Machine-learning estimates for real and hypothetical materials (not first-principles results).

formula; space group; theory; interband part of Im ε(ω) at a photon energy of 0.5 eV
cubic Y2InRu; Fm-3m; ML-r2SCAN; 45.0
tetragonal HfZn; I41/amd; ML-r2SCAN; 51
tetragonal La4Sc3GaPdRh4; I4/mmm; ML-r2SCAN; 66
orthorhombic Al3ZnGa2; Cmmm; ML-r2SCAN; 114